crystalline MoNi deposited on amorphous ZrO2 | ML-r²SCAN (remark: a learned potential made the glass) | work of adhesion W_ad for rigid separation 2.8 J m⁻²
BaFeIO6 [P312] | ML-HSE | estimated VBM–CBM gap 3.2 eV